In place of calculations or measurements, all entries below give a machine-learned model's estimate of what the named method would yield. Some random noise has been added.

The ML-DFT-HSE06 functional places the binding energy of the complex (energy released on pairing) for neutral pair from neutral constituents for the Sr(Al)-Bi(O) complex in θ-Al2O3 at 1.9 eV.
The ML-r²SCAN+rVV10 value of the work of separation for Ru(0001)/B-terminated ScB2(11-21) (aluminium diboride type) with 3.2e14 H atoms per square centimetre between film and substrate (remark: this method has passed no lab check, and failed one on pairs that react) is about 4.19 J/m^2.
In the ML-DFT-HSE06 description of vanadium on Ca's site next to interstitial Hf in CaF2 (Fm-3m), the binding energy (positive if they attract) (between neutral defects) is about 1.89 eV.
Our ML-DFT-HSE06 estimate of the binding energy of the complex (neutral defects, energy released on pairing) for Al_{i}–Co_{Ga} in GaAs is about 2.4 eV.
Estimated binding energy (positive if they attract) (between neutral defects) for the (Mn_i–P_Ge) defect complex in zinc-blende SiGe (ordered alloy structure) (ML-DFT-HSE06): 0.5 eV.
The ML-DFT-HSE06 number for the binding energy (neutral pair from neutral constituents, energy released on pairing) of F_Ge-B_Ge in diamond-cubic germanium (Fd-3m) is about 0.8 eV.
The ML-DFT-HSE06 value of the overall binding energy for the Te2P2V cluster in Ge (remark: all defects neutral) is about 7.3 eV.
ML-r²SCAN+rVV10 | Pd(111) on Zr-terminated ZrB2(0001) (aluminium diboride type) with 6.6 H atoms per square nanometre where the two meet (remark: this method has passed no lab check, and failed one on pairs that react) | relaxed work of adhesion | 4.2 J/m^2
When a sulfur–silver defect pair (S_{i}–Ag_{Si}) in zinc-blende SiGe (alloy in an ordered configuration) is treated with ML-DFT-HSE06, the complex binding energy (neutral defects, positive if bound) is about 0.9 eV.
Modelling Bi on Sn's site next to Re on Sn's site in rutile SnO2 (P42/mnm) with ML-DFT-HSE06, one finds that the E<sub>b</sub> (positive if bound) for neutral defects is 2.7 eV.
For the Eb (energy released on pairing) for neutral pair from neutral constituents of Ge on Si's site next to interstitial Ti in diamond cubic Si (Fd-3m), ML-DFT-HSE06 yields 0.3 eV.
